ML-r²SCAN+rVV10 gives NiMnSb(111) (F-43m) on a ZrO2(110) (Pca21) substrate a d_min (film–substrate) of 1.9 Å.
ML-r²SCAN+rVV10 gives Ba4Ge2Te2IrS14 (space group R-3m) a lowest Drude plasma frequency of 0.7 eV.
ML-r2SCAN predicts that Sr2LaPrCu2Te3Se3 (space group Cmcm, no. 63) has an electron polaron effective mass of 0.9 m_e.
ML-r2SCAN predicts that BiMg2ScO6 (space group R3) has a ΣI_IR of 7969 km/mol.
ML-r2SCAN predicts that Ta4Co (space group P2/m, no. 10) has a luminous transmittance T_lum for a 10 nm thin film of 18 %.
ML-r2SCAN predicts that MgOs2S6 (space group P-1, no. 2) has a net magnetization of 0.00 T.
ML-r2SCAN gives Ba4SiS2 (space group I-42d) a V/N of 35 Å³ per atom.
ML-r2SCAN gives Cu6Ru5 (space group Cm, no. 8) a total magnetic moment per atom of 0.00 μB/atom.
ML-r2SCAN gives Sc4CuIn3 (space group P4/mmm, no. 123) a Young's modulus of elasticity of 101 GPa.
ML-r²SCAN+rVV10 shifted to the HSE06 gap gives CsK2Br3 (space group P-3m1) an ordinary refractive index at 589 nm of 1.6.
ML-r2SCAN gives Cs2NaGaF6 (space group Ama2, no. 40) a phonon free energy at 298 K of -10 meV/atom.
ML-r2SCAN predicts that In4Te7AuCl (space group Amm2, no. 38) (for T = 300 K) has a percentage of lattice thermal conductivity from wave-like tunnelling of 11.
ML-r2SCAN gives MnSr4Au (space group C2/c, no. 15) a Fermi-level DOS including spin-orbit effects of 0.8 per eV per atom.
ML-r2SCAN predicts that Ca2Au3Zn4Al (space group P-4m2) has an imaginary part of the relative permittivity at 633 nm of 14.
ML-r2SCAN predicts that LiBaAgGeS4 (space group I-4, no. 82) has an effective mass of holes in the c direction of 1.0 m_e.
ML-r²SCAN + spin-orbit coupling gives SrMg2F6 (space group P-31m) a band gap Eg including spin-orbit coupling (r2SCAN) of 7.9 eV.
ML-r2SCAN gives the (10-3) surface of Sr2Sc2O5 (space group P21/c) an isotropic surface stress f (tensile positive) of 0.7 N/m.
ML-r²SCAN shifted to the HSE06 gap predicts that Ba2Si7Se18 (space group P-1, no. 2) has an ideal solar cell efficiency for a 0.5 μm thick absorber with direct absorption only of 7 %.
ML-r²SCAN+rVV10 predicts that tellurium-selenium glass (53 at.% Te and 47 at.% Se) (remark: a learned potential made the glass) has a CN_avg of 2.
ML-r²SCAN+U predicts that In11TlMo12O48 (space group Cmmm) has a largest local moment of 0.6 μ_B.
ML-r2SCAN predicts that Y10HfPdO8 (space group C2/m, no. 12) has a resistivity scaling figure of merit ρλ for the best axis of 23 ×10⁻¹⁶ Ω m².
ML-r²SCAN+U shifted to the HSE06 gap predicts that K3MnF6 (space group I4/m, no. 87) has a birefringence value (Δn) at λ = 589 nm of 0.03.
ML-r²SCAN+rVV10 gives Ti9S16 (space group P2/m) a V/N of 19 Å³ per atom.
ML-r²SCAN shifted to the HSE06 gap gives BaPb2(PO4)2 (space group R-3m) an ordinary refractive index at 589 nm of 2.0.
ML-r2SCAN gives La6Mn2Ag15Ir4Ru17 (space group Pmmm, no. 47) a longitudinal sound velocity of 4.4 km s⁻¹.
ML-r²SCAN+U shifted to the HSE06 gap predicts that LiCa3Ti2Cr2W2O17 (space group R3m, no. 160) has a refractive index in the long-wavelength limit of 2.4.
ML-r²SCAN+rVV10 gives Ca7Cd14SiS23 (space group Cc, no. 9) an energy of cohesion of 3.7 eV per atom.
ML-HSE06 gives Sr3Lu2O5S (space group P4/mmm, no. 123) an estimated direct band gap with SOC of 4.1 eV.
ML-r²SCAN+U gives Ni2ZrO4 (space group P2/c, no. 13) a net magnetization of 0.00 T.
ML-r2SCAN predicts that Ca2FePt3Hf4 (space group P-4m2) has a max. atomic-sphere spin moment ms of 1.9 μ_B.
ML-r2SCAN predicts that Cu2MnSiSe4 (space group Pmn21) has a highest LO phonon frequency at Γ of 422 1/cm.